Machine-learning estimates, not calculations

Within ML-r2SCAN+rVV10, the Pm3̄m LaSn₃ (100)/F4̄3m ScAuSn (100) interface (remark: this method failed a lab check: work of separation) is found to have an interfacial work of separation of 2.1 J m-2.
Within ML-r2SCAN+rVV10, the I4₁/amd YSi₂ (103)/Cmcm NiB (111) interface is found to have an interfacial work of separation of 2.2 J m-2.
Within ML-r2SCAN+rVV10, P63/mmc NbSe2(0001) on Fd-3m TiW(111) [bcc (111)] is found to have an interfacial work of separation of 2.9 J m-2.
the P6/mmm FeSn (0001)/I4/mcm V₅Si₃ (101) interface was studied in ML-r2SCAN+rVV10, where its interfacial work of separation equals 4 J m-2.
Pm-3m CsCl(110) on Cmcm NaAlF4(010) was studied in ML-r2SCAN+rVV10, where its interfacial work of separation equals 0.3 J m-2.
the Fm3̄m Pd (111)/P4/nmm InBi (102) interface was studied in ML-r2SCAN+rVV10, where its interfacial work of separation equals 2.4 J m-2.
Within ML-r2SCAN+rVV10, the P6/mmm NbB₂ (112̄0)/Cmcm TaB (010) interface is found to have an interfacial work of separation of 5.3 J m-2.
Ce(111) on Si-ended Ti3SiC2(0001) (312 MAX structure) was studied in ML-r2SCAN+rVV10 (remark: this method has passed no lab check, and failed one on pairs that react), where its interfacial work of separation equals 3.3 J m-2.
Within ML-r2SCAN+rVV10, the C2/m NbSb₂ (201̄)/Fm3̄m Rb₂SnCl₆ (100) interface (remark: this method failed a lab check: work of separation) is found to have an interfacial work of separation of 0.2 J m-2.
Within ML-r2SCAN+rVV10, Fm-3m LaSe(100) on I-42d ZnGeP2(110) (remark: this method failed a lab check: work of separation) is found to have an interfacial work of separation of 1.5 J m-2.
Within ML-r2SCAN+rVV10, the P6̄m2 MoP (101̄1)/P2₁3 FeSi (110) interface (remark: this method failed a lab check: work of separation) is found to have an interfacial work of separation of 3.6 J m-2.
Within ML-r2SCAN+rVV10, the P4₂/mnm Ti₂N (210)/P6̄m2 WC (101̄0) interface is found to have an interfacial work of separation of 5.3 J m-2.
Fm-3m Ag(100) on Pnma NiGe(001) was studied in ML-r2SCAN+rVV10, where its interfacial work of separation equals 2.1 J m-2.
Within ML-r2SCAN+rVV10, Pm-3m BaNbO3(110) on I41md TaP(101) is found to have an interfacial work of separation of 1.4 J m-2.
Within ML-r2SCAN+rVV10, the Fm3̄m LaMg₃ (111)/Pm3̄m ScPt (110) interface is found to have an interfacial work of separation of 2.1 J m-2.
the I4/mmm Sr₂ZnN₂ (110)/Fd3̄m Lu₂Ti₂O₇ (110) interface was studied in ML-r2SCAN+rVV10, where its interfacial work of separation equals 1.4 J m-2.
Within ML-r2SCAN+rVV10, the F4̄3m AlAs (111)B/I4/mcm TlInSe₂ (100) interface is found to have an interfacial work of separation of 0.8 J m-2.
P63/mmc NiSb(10-10) on P-3m1 Nd2O2Se(0001) was studied in ML-r2SCAN+rVV10 (remark: this method failed a lab check: work of separation), where its interfacial work of separation equals 0.5 J m-2.
the Cmce Ga (100)/Fm3̄m Al (111) interface was studied in ML-r2SCAN+rVV10, where its interfacial work of separation equals 1.4 J m-2.
the I4/mmm SrO₂ (001)/Pnma LaBO₃ (101) interface was studied in ML-r2SCAN+rVV10, where its interfacial work of separation equals 0.6 J m-2.
the Pnma SrRuO₃ (010)/P4₂/mnm MoO₂ (001) interface was studied in ML-r2SCAN+rVV10, where its interfacial work of separation equals 1.8 J m-2.
Within ML-r2SCAN+rVV10, the Pm3̄m SrTl (100)/Fm3̄m SrF₂ (110) interface (remark: this method failed a lab check: work of separation) is found to have an interfacial work of separation of 0.8 J m-2.
Pb(001) on MoC(10−10) (tungsten carbide structure) was studied in ML-r2SCAN+rVV10 (remark: this method has passed no lab check, and failed one on pairs that react), where its interfacial work of separation equals 1.5 J m-2.
Within ML-r2SCAN+rVV10, Ibam Na3AgO2(001) on I-42d ZnSiAs2(100) is found to have an interfacial work of separation of 0.3 J m-2.
the Fm3̄m YSb (100)/I4₁/amd Zr₉S₂ (001) interface was studied in ML-r2SCAN+rVV10, where its interfacial work of separation equals 1.9 J m-2.
the Pbcn Mo₂C (101)/Cmcm Zr₃AlN (001) interface was studied in ML-r2SCAN+rVV10, where its interfacial work of separation equals 4.1 J m-2.
Within ML-r2SCAN+rVV10, the Pm3̄m CoAl (110)/Fm3̄m SnF₃ (110) interface (remark: this method failed a lab check: work of separation) is found to have an interfacial work of separation of 1.8 J m-2.
the P6₃/mmc RhTe (101̄0)/P6₃/m Si₃N₄ (101̄0) interface was studied in ML-r2SCAN+rVV10 (remark: this method failed a lab check: work of separation), where its interfacial work of separation equals 1.1 J m-2.
the P6₃/mmc Li₃P (0001)/P4₂/mnm GeO₂ (100) interface was studied in ML-r2SCAN+rVV10, where its interfacial work of separation equals 0.7 J m-2.
Within ML-r2SCAN+rVV10, the P6/mmm AlB₂ (101̄1)/P2₁/m Ir₄Si₅ (100) interface is found to have an interfacial work of separation of 2.4 J m-2.
Fd-3m ZrMo2(110) on P63/mcm Hf5Ge3(10-10) was studied in ML-r2SCAN+rVV10, where its interfacial work of separation equals 5.4 J m-2.
Within ML-r2SCAN+rVV10, Pnma Ir3Si4(100) on Pm-3m ThRh3(100) is found to have an interfacial work of separation of 5.4 J m-2.